Estimated by a model fitted to DFT

compound & symmetry & case & theory & binding energy of the complex for (Ca$_\text{B}$–O$_\text{N}$)$^{•}$ from Ca$_\text{B}^{×}$ + O$_\text{N}^{•}$ (isolated defects minus complex) [eV] \\
\hline
h-BN & P6$_3$/mmc & calcium-on-boron substitution complexed with an oxygen-on-nitrogen substitution (Ca$_\text{B}$–O$_\text{N}$) & ML-predicted hybrid DFT (HSE06) & 2.53 \\